Calculated results with some random noise added

Formula & Symmetry & Case & Functional & Kinetic barrier to long-range diffusion (in all three dimensions) [eV] \\
\hline
C & Fd-3m & migration of interstitial Ti, diamond-cubic, charge 0 & approximate r2SCAN & 1.36 \\